Estimated by a model fitted to DFT

According to ML-estimated r²SCAN+rVV10, ThSiO4(110) covered by Ba2BiSbO6(10-11) has a work of separation W_sep of 1.28 J/m2.
At the ML-estimated r²SCAN+rVV10 level, tetragonal GeO2(110) covered by Re(10-10) (remark: this method failed a lab check: work of separation) shows a work of separation W_sep of 1.91 J/m2.
According to ML-estimated r²SCAN+rVV10, the interface between Fe(110) and TaN(110) (rock salt type) (remark: this method has passed no lab check, and failed one on pairs that react) has a work of separation W_sep of 4.22 J/m2.
According to ML-estimated r²SCAN+rVV10, NaBr(100) covered by Ta2C(10-10) (remark: this method failed a lab check: work of separation) has a work of separation W_sep of 0.92 J/m2.
At the ML-estimated r²SCAN+rVV10 level, TlF(100) covered by cubic ZrO2(110) shows a work of separation W_sep of 0.68 J/m2.
According to ML-estimated r²SCAN+rVV10, the interface between Au(001) and Al2O3(11−20) (corundum type) (remark: this method failed a lab check: a work of adhesion's change between two substrates) has a work of separation W_sep of 0.76 J/m2.
At the ML-estimated r²SCAN+rVV10 level, Pm-3m CuAu3(100) on P63/mmc Zn(10-10) shows a work of separation W_sep of 2.44 J/m2.
At the ML-estimated r²SCAN+rVV10 level, Fm-3m Al(111) on Fd-3m Ca2Nb2O7(110) (remark: this method failed a lab check: work of separation) shows a work of separation W_sep of 0.69 J/m2.
According to ML-estimated r²SCAN+rVV10, Ni(111) covered by LaPt2(111) has a work of separation W_sep of 3.42 J/m2.
According to ML-estimated r²SCAN+rVV10, Hf2Si(101) covered by NiGe(011) has a work of separation W_sep of 3.12 J/m2.
At the ML-estimated r²SCAN+rVV10 level, CdO(100) covered by rhombohedral LaAlO3(01-12) shows a work of separation W_sep of 0.93 J/m2.
At the ML-estimated r²SCAN+rVV10 level, ZnPdF6(0001) covered by WS2(0001) shows a work of separation W_sep of 0.37 J/m2.
According to ML-estimated r²SCAN+rVV10, Pm-3m LuMg(110) on P-3m1 TiTe2(0001) has a work of separation W_sep of 1.61 J/m2.
According to ML-estimated r²SCAN+rVV10, the interface between V(110) and Ca-ended orthorhombic perovskite-structured CaTiO3(010) (remark: this method failed a lab check: a work of adhesion's change between two substrates) has a work of separation W_sep of 1.7 J/m2.
According to ML-estimated r²SCAN+rVV10, WC(10-10) covered by NiSb(10-11) has a work of separation W_sep of 3.2 J/m2.
According to ML-estimated r²SCAN+rVV10, HfH2(112) covered by NbB2(0001) has a work of separation W_sep of 3.41 J/m2.
At the ML-estimated r²SCAN+rVV10 level, YSF(0001) covered by Cu3Al(021) (remark: this method failed a lab check: work of separation) shows a work of separation W_sep of 0.67 J/m2.
At the ML-estimated r²SCAN+rVV10 level, Pb(111) covered by SrSn2As2(0001) shows a work of separation W_sep of 0.62 J/m2.
According to ML-estimated r²SCAN+rVV10, C2/m TaTe2(20-1) on Pnma Ir2Si(001) has a work of separation W_sep of 1.19 J/m2.
At the ML-estimated r²SCAN+rVV10 level, TiAlN2(001) [rock salt (100)] covered by Ta2C(0001) shows a work of separation W_sep of 3.04 J/m2.
At the ML-estimated r²SCAN+rVV10 level, Tm(0001) covered by PtSn2(111) shows a work of separation W_sep of 2.75 J/m2.
At the ML-estimated r²SCAN+rVV10 level, WC(10-10) covered by Sb2Te(0001) shows a work of separation W_sep of 1.06 J/m2.
At the ML-estimated r²SCAN+rVV10 level, ZrGeO4(001) covered by CaZrO3(001) shows a work of separation W_sep of 1.67 J/m2.
According to ML-estimated r²SCAN+rVV10, Li2CeP2(0001) covered by FeNi3(111) (remark: this method failed a lab check: work of separation) has a work of separation W_sep of 2 J/m2.